Machine-learning estimates, not calculations

A substitutional germanium impurity at the zirconium site complexed with a substitutional sodium impurity at the zirconium site in baddeleyite (ZrO<sub>2</sub>) was studied in estimated HSE06, where its binding energy E<sub>b</sub> for Ge<sub>Zr</sub><sup>×</sup> + Na<sub>Zr</sub>′′′ -> (Ge<sub>Zr</sub>–Na<sub>Zr</sub>)′′′ (positive if bound) equals 0.54 eV.